# Values estimated by a neural network for possibly hypothetical materials (not simulated directly)

Task: estimate the ML-r²SCAN result for CdAsRhTe6 in P-31c.
Answer: ρ_0λ product 32.4 ×10⁻¹⁶ Ω m²

Task: estimate the ML-r²SCAN result for hexagonal LaPt₃Si₂ in P6₃/mmc.
Answer: ρ_0λ product 14.0 ×10⁻¹⁶ Ω m²

Q: What does ML-r²SCAN give for Bi10Si3Se7 in C2/m?
A: The ρ_0λ product is 112 ×10⁻¹⁶ Ω m².

Q: What does ML-r²SCAN give for monoclinic La₄Pt₂Zn₅ in P2/m?
A: The ρ_0λ product is 18.1 ×10⁻¹⁶ Ω m².

Q: What does ML-r²SCAN give for tetragonal SrAu₂NiSi in P4/nmm?
A: The ρ_0λ product is 13.7 ×10⁻¹⁶ Ω m².

Q: What does ML-r²SCAN give for trigonal Ti₆In₂C in P-3m1?
A: The ρ_0λ product is 32.8 ×10⁻¹⁶ Ω m².

Q: What does ML-r²SCAN give for tetragonal RhPdAg₆ in P4/mmm?
A: The ρ_0λ product is 12.5 ×10⁻¹⁶ Ω m².

Task: estimate the ML-r²SCAN result for rhombohedral Ca₈Ga₃Ag₂N in R-3.
Answer: ρ_0λ product 37.7 ×10⁻¹⁶ Ω m²

Task: estimate the ML-r²SCAN result for hexagonal Ba₂Pd₇Al₁₂ in P-6.
Answer: ρ_0λ product 22.1 ×10⁻¹⁶ Ω m²

Task: estimate the ML-r²SCAN result for Y3Al2NiGe5Rh6 in P4mm.
Answer: ρ_0λ product 17.4 ×10⁻¹⁶ Ω m²

Task: estimate the ML-r²SCAN result for orthorhombic Sr₃Cu₂Ge₃ in Cmcm.
Answer: ρ_0λ product 26.5 ×10⁻¹⁶ Ω m²

Task: estimate the ML-r²SCAN result for trigonal Ba₃In₂Ga₄ in P3m1.
Answer: ρ_0λ product 35.0 ×10⁻¹⁶ Ω m²